Estimates, from a fitted model

Table. ML-estimated direct bandgap [eV].
In0.11Si0.89S: 2.28
Sc2Na2S3O: 3.71
CsH5C2S: 4.86
Fe0.3Sb2Os0.7: 0.50
V0.55Fe1.45O3: 1.42
IrSe3As3: 1.24
Tl0.92K0.08H0.92I2: 2.99
Fe6CsAsSe11: 0.79
Cu3ZrO4: 1.90
WMoSrO6: 1.96
PtS1.92O0.08: 1.32
NaEr0.7Sn0.3O2: 5.55
CsCO: 3.97
WSe3: 1.16
Sn0.92In0.08S: 1.28
Sn0.99Ge0.01S: 1.29